Machine-learning estimates, not calculations

fcc Ag(111)/α-NdB₃O₆(101̄) | ML-predicted r2SCAN+rVV10 (remark: this method failed a lab check: work of separation) | work of separation: 0.54 J/m²
Ir(111) on an OsO₂(101) (rutile type) substrate | ML-predicted r2SCAN+rVV10 (remark: this method has passed no lab check, and failed one on pairs that react) | work of separation: 2.53 J/m²
Immm K2PtS2(011) on P-3m1 Ge2As2Te5(0001) | ML-predicted r2SCAN+rVV10 | work of separation: 0.35 J/m²
hexagonal ZrB₂(101̄1)/cubic SiC₂N₄(100) | ML-predicted r2SCAN+rVV10 (remark: this method failed a lab check: work of separation) | work of separation: 1.95 J/m²
Zn(0001) on a La₂O₃(0001) (A-type sesquioxide type) substrate | ML-predicted r2SCAN+rVV10 (remark: this method failed a lab check: a work of adhesion's change between two substrates) | work of separation: 0.62 J/m²
monoclinic TaTe₂(201̄)/tetragonal MnPd(110) | ML-predicted r2SCAN+rVV10 | work of separation: 1.39 J/m²
Pm-3m Sc3InN(100) on Pnma TcP3(100) | ML-predicted r2SCAN+rVV10 (remark: this method failed a lab check: work of separation) | work of separation: 2.43 J/m²
WC-type MoP(101̄0)/cubic RbCaF₃(110) | ML-predicted r2SCAN+rVV10 (remark: this method failed a lab check: work of separation) | work of separation: 0.52 J/m²
I4/mcm TiSb2(112) on P63/mmc AgCoO2(0001) | ML-predicted r2SCAN+rVV10 (remark: this method failed a lab check: work of separation) | work of separation: 2.05 J/m²
anti-ThCr2Si2-type La₂BiO₂(101)/cubic InP(110) | ML-predicted r2SCAN+rVV10 (remark: this method failed a lab check: work of separation) | work of separation: 0.89 J/m²
R32 Ni3Se2(10-11) on Fm-3m SrCl2(111) | ML-predicted r2SCAN+rVV10 (remark: this method failed a lab check: work of separation) | work of separation: 0.42 J/m²
cubic Ti₂C(100)/orthorhombic YF₃(010) | ML-predicted r2SCAN+rVV10 (remark: this method failed a lab check: work of separation) | work of separation: 0.82 J/m²
Fm-3m HfO2(111) on P42/mnm ZnF2(110) | ML-predicted r2SCAN+rVV10 | work of separation: 1.09 J/m²
Ag(001) on a Pd₂Si(101̄1) (Fe2P type) substrate | ML-predicted r2SCAN+rVV10 (remark: this method has passed no lab check, and failed one on pairs that react) | work of separation: 2.15 J/m²
R32 Ni3Se2(10-11) on P42/mnm MoO2(100) | ML-predicted r2SCAN+rVV10 | work of separation: 0.46 J/m²
cubic PdCu₃(110)/cubic MgSe₂(110) | ML-predicted r2SCAN+rVV10 (remark: this method failed a lab check: work of separation) | work of separation: 2.13 J/m²